Surrogate-model predictions

{"formula": "Mg(0001) deposited on BaSiO3(001)", "xc": "ML-r2SCAN+rVV10", "remark": "this method failed a lab check: work of separation", "work of separation [J/m²]": 0.67}
{"formula": "W(110)/Si-terminated V3Si(111) interface", "xc": "ML-r2SCAN+rVV10", "remark": "this method has passed no lab check, and failed one on pairs that react", "work of separation [J/m²]": 4.68}
{"formula": "CrB(010) deposited on BeO2H2(001)", "xc": "ML-r2SCAN+rVV10", "remark": "this method failed a lab check: work of separation", "work of separation [J/m²]": 0.81}
{"formula": "Pd(110) deposited on SrUO4(01-12)", "xc": "ML-r2SCAN+rVV10", "remark": "this method failed a lab check: work of separation", "work of separation [J/m²]": 1.27}
{"formula": "Co2Si(101) deposited on ScSi(010)", "xc": "ML-r2SCAN+rVV10", "work of separation [J/m²]": 3.38}
{"formula": "Cmmm BiTi8O7(010) on Im-3m Mo(100)", "xc": "ML-r2SCAN+rVV10", "work of separation [J/m²]": 3.76}
{"formula": "Mo2N(100) deposited on ScGe2(021)", "xc": "ML-r2SCAN+rVV10", "work of separation [J/m²]": 2.67}
{"formula": "HfW2(111) deposited on KBr(110)", "xc": "ML-r2SCAN+rVV10", "remark": "this method failed a lab check: work of separation", "work of separation [J/m²]": 0.71}
{"formula": "Cu(001)/PdCoO2(01−12) interface", "xc": "ML-r2SCAN+rVV10", "remark": "this method has passed no lab check, and failed one on pairs that react", "work of separation [J/m²]": 2.28}
{"formula": "Pm-3n Mo3Ge(100) on Pnma Ca2Si(001)", "xc": "ML-r2SCAN+rVV10", "remark": "this method failed a lab check: work of separation", "work of separation [J/m²]": 2.27}
{"formula": "Pmmn Cu3Al(001) on F-43m SiGe(110)", "xc": "ML-r2SCAN+rVV10", "remark": "this method failed a lab check: work of separation", "work of separation [J/m²]": 2.24}
{"formula": "Os(0001)/Zr-terminated CaZrO3(010) interface", "xc": "ML-r2SCAN+rVV10", "remark": "this method failed a lab check: a work of adhesion's change between two substrates", "work of separation [J/m²]": 1.76}